Properties predicted by machine learning for known or invented materials (not simulated directly)

With ML-DFT-r2SCAN, we obtain for Y2ScAu3 (P4/mmm) an energy of the lowest plasmon mode of 12 eV.

Calculations on Zn₁₈Ag₂Pd₁₈Pt₄Rh₃ (P-6) with ML-DFT-r2SCAN yield an energy of the lowest plasmon mode of 14 eV.

Calculations on Zr5TiN2 (P-6m2) with ML-DFT-r2SCAN yield an energy of the lowest plasmon mode of 16 eV.

Calculations on Ba₃Ir₄Si₁₆ (I4/mmm) with ML-DFT-r2SCAN yield an energy of the lowest plasmon mode of 16 eV.

Calculations on La₂Ni₂Zn (Immm) with ML-DFT-r2SCAN yield an energy of the lowest plasmon mode of 12 eV.

With ML-DFT-r2SCAN, we obtain for NbRu₃ (Imm2) an energy of the lowest plasmon mode of 11 eV.

With ML-DFT-r2SCAN, we obtain for Mn₆NbAu₅ (Cmmm) an energy of the lowest plasmon mode of 13 eV.

Calculations on La₄Pd₃Si (Pmm2) with ML-DFT-r2SCAN yield an energy of the lowest plasmon mode of 11 eV.

With ML-DFT-r2SCAN, we obtain for BaPd₄Al₅Sn (P4/nmm) an energy of the lowest plasmon mode of 13 eV.

With ML-DFT-r2SCAN, we obtain for Te₃TiO (Pm-3m) an energy of the lowest plasmon mode of 11 eV.

Calculations on WIr₂Pd (Pmmn) with ML-DFT-r2SCAN yield an energy of the lowest plasmon mode of 15 eV.

With ML-DFT-r2SCAN, we obtain for Ag₂Pd₁₄Br₉ (I4/m) an energy of the lowest plasmon mode of 15 eV.

With ML-DFT-r2SCAN, we obtain for Ca₂InAg₂Au₂ (P6/mmm) an energy of the lowest plasmon mode of 9 eV.

With ML-DFT-r2SCAN, we obtain for La₃In₄Ga₇Ag₄Rh₃ (P1) an energy of the lowest plasmon mode of 13 eV.

With ML-DFT-r2SCAN, we obtain for Cu₂Ag₃In₄ (C2/m) an energy of the lowest plasmon mode of 11 eV.

Calculations on Y₄MgPt (F-43m) with ML-DFT-r2SCAN yield an energy of the lowest plasmon mode of 12 eV.

Calculations on Zr₅NbNi₄ (P4/mmm) with ML-DFT-r2SCAN yield an energy of the lowest plasmon mode of 15 eV.

Calculations on Co5Pb3Sb (P63/mcm) with ML-DFT-r2SCAN yield an energy of the lowest plasmon mode of 15 eV.

Calculations on ZrAg₃Zn₈ (P3m1) with ML-DFT-r2SCAN yield an energy of the lowest plasmon mode of 12 eV.

Calculations on Ti₂Si₂Pt (I4/mmm) with ML-DFT-r2SCAN yield an energy of the lowest plasmon mode of 19 eV.

Calculations on HfAs (P6₃/m) with ML-DFT-r2SCAN yield an energy of the lowest plasmon mode of 19 eV.

With ML-DFT-r2SCAN, we obtain for CrPd2Co (P4/mmm) an energy of the lowest plasmon mode of 10 eV.

Calculations on Ti₂Nb₁₆Ag₉B₃ (Pm) with ML-DFT-r2SCAN yield an energy of the lowest plasmon mode of 15 eV.

With ML-DFT-r2SCAN, we obtain for Ir₃PdSi₂ (P-4m2) an energy of the lowest plasmon mode of 22 eV.

Calculations on Hf₆NbGe₂ (C2/m) with ML-DFT-r2SCAN yield an energy of the lowest plasmon mode of 18 eV.

Calculations on Ca₇Cu₃ (C2/m) with ML-DFT-r2SCAN yield an energy of the lowest plasmon mode of 8 eV.

With ML-r2SCAN+U, we obtain for Zn2CrO2 (P-3m1) an energy of the lowest plasmon mode of 6 eV.

With ML-DFT-r2SCAN, we obtain for Y3Rh6Ga5 (Pmmn) an energy of the lowest plasmon mode of 14 eV.

With ML-DFT-r2SCAN, we obtain for FeCo₁₂Si₂B₃ (P-3m1) an energy of the lowest plasmon mode of 20 eV.

Calculations on CrRh₂Pt₈ (C2/m) with ML-DFT-r2SCAN yield an energy of the lowest plasmon mode of 21 eV.

Calculations on Y₃Rh₃Cu (Imm2) with ML-DFT-r2SCAN yield an energy of the lowest plasmon mode of 11 eV.

With ML-DFT-r2SCAN, we obtain for Sr₂RhAu (P2₁/m) an energy of the lowest plasmon mode of 7 eV.